Estimates for ideal, clean interfaces

crystal; method; remark; work per unit area to separate the interface into two free surfaces [J/m2]
TiSi2 (001) [Cmcm]/cubic NdSe (100) interface; ML-r²SCAN+rVV10; -; 1.5
trigonal Zr5Te6 (10-10)/tetragonal Ba2PbO4 (112) interface; ML-r²SCAN+rVV10; this method failed a lab check: work of separation; 2.5
rhombohedral NiS (11-20)/cubic TiW (110) [bcc (110)] interface; ML-r²SCAN+rVV10; -; 3.6
P-3m1 NiTe2(0001) on P6/mmm LaCu2(0001); ML-r²SCAN+rVV10; -; 1.8